Task: estimate the ML-r2SCAN result for the (110) surface of As17 Pd7 [C2/m, no. 12].
Answer: work function 4.90 eV

Q: What does ML-r2SCAN give for the (10-11) surface of Ta9Ge2P [P-3c1]?
A: The work function is 3.92 eV.

Task: estimate the ML-PBEsol result for the (101) surface of Ca2Al18Cu3Rh [I41/amd].
Answer: work function 4.08 eV

Task: estimate the ML-r2SCAN+rVV10 result for the (110) surface of As4 Cd1 Ir3 [I-42m, no. 121].
Answer: work function 4.70 eV

Task: estimate the ML-r2SCAN result for the (130) surface of Cr1 Ni4 [I4/m, no. 87].
Answer: work function 4.43 eV

Task: estimate the ML-PBEsol result for the (211) surface of MgPd3 [Fm-3m].
Answer: work function 4.55 eV

Q: What does ML-r2SCAN give for the (10-10) surface of SrYIrO6 [P-31c]?
A: The work function is 5.22 eV.

Q: What does ML-r2SCAN give for the (10-12) surface of Hf1 N4 Zr3 [P3m1, no. 156]?
A: The work function is 2.84 eV.

Task: estimate the ML-r2SCAN result for the (031) surface of Ga4 Mg1 Pt2 Sc1 [Amm2, no. 38].
Answer: work function 4.08 eV

Task: estimate the ML-r2SCAN+rVV10 result for the (302) surface of Al11 Co3 Cr3 Mn2 Zr6 [Pm, no. 6].
Answer: work function 4.14 eV

Task: estimate the ML-r2SCAN result for the (001) surface of Ga2 Ir3 V1 [P4/mmm, no. 123].
Answer: work function 4.31 eV

Task: estimate the ML-PBEsol result for the (110) surface of Si1 Ti1 Zr1 [I4/mmm, no. 139].
Answer: work function 3.84 eV